# Properties predicted by machine learning for real and hypothetical materials (not simulated directly)

| Crystal | Functional | Remark | Φm,eff [eV] |
|---|---|---|---|
| ZrO2–largely disordered Ba3Hf interface | ML-DFT (r2SCAN) | a learned potential made the glass; this method failed a lab check | 3.49 |
| Al2O3–Os3Ir interface | ML-DFT (r2SCAN) | a learned potential made the glass; this method failed a lab check | 4.70 |